Output of a DFT surrogate for known or invented materials:

- Li$_{6}$TeO$_{2}$ (P-3m1, no. 164): ML-HSE06+D3 predicted E$_{g}$ 3.30 eV
- GaPO$_{3}$S (P1, no. 1): ML-DFT-HSE06 predicted E$_{g}$ 5.32 eV
- Am3Ni6S7 (P4/mmm): ML-DFT-HSE06 predicted E$_{g}$ 0.00 eV
- Ag2BeSiS4 (I-4): ML-DFT-HSE06 predicted E$_{g}$ 3.41 eV
- Zr$_{6}$SnTe (Pm-3, no. 200): ML-DFT-HSE06 predicted E$_{g}$ 0.00 eV
- SrIn$_{2}$SnS$_{6}$ (P2$_{1}$/m, no. 11): ML-DFT-HSE06 predicted E$_{g}$ 1.96 eV
- C$_{14}$H$_{12}$CuN$_{6}$O$_{2}$S$_{2}$ (P-1, no. 2): ML-DFT-HSE06 predicted E$_{g}$ 2.98 eV
- Ba$_{4}$AlGaTe$_{2}$Se$_{5}$ (P4/mbm, no. 127): ML-DFT-HSE06 predicted E$_{g}$ 2.68 eV